Machine-learning estimates, not calculations

[estimated r2SCAN+rVV10] A15 Nb3Au(111)/fcc Co(111) junction: work of interfacial separation = 4.03 J/m^2
[estimated r2SCAN+rVV10] I4/mmm Tb2O2Te(101) on R-3m CaUO4(01-12): work of interfacial separation = 1.24 J/m^2
[estimated r2SCAN+rVV10] P21/m PbTi3O7(101) on Fd-3m Si(111): work of interfacial separation = 1.51 J/m^2
[estimated r2SCAN+rVV10] tetragonal NbP(101)/cubic Tl2PtCl6(111) junction (remark: this method failed a lab check: work of separation): work of interfacial separation = 1.47 J/m^2
[estimated r2SCAN+rVV10] hexagonal Be(0001)/orthorhombic Ba2ZnSb2(010) junction (remark: this method failed a lab check: work of separation): work of interfacial separation = 0.95 J/m^2
[estimated r2SCAN+rVV10] I4/mmm Y2BiO2(101) on P6/mmm Li3N(10-10) (remark: this method failed a lab check: work of separation): work of interfacial separation = 1.55 J/m^2
[estimated r2SCAN+rVV10] R-3m PtCoO2(0001) on R-3 Y6WO12(10-11) (remark: this method failed a lab check: work of separation): work of interfacial separation = 2.41 J/m^2
[estimated r2SCAN+rVV10] orthorhombic Ti6Ge5(010)/orthorhombic BiVO4(010) junction (remark: this method failed a lab check: work of separation): work of interfacial separation = 1.51 J/m^2